These calculated values have been blurred a little, so none is exact

monoclinic HfO2 in P21/c, S at an O site next to a Li_i interstitial by approximate HSE06 (remark: S_O–Li_i(+7) may not be converged; S_O–Li_i(+5) may not be converged; the host may rearrange around S_O–Li_i(+7); a level of S_O–Li_i may be missing) => ε(+7/+5) referenced to the valence band edge 0.76 eV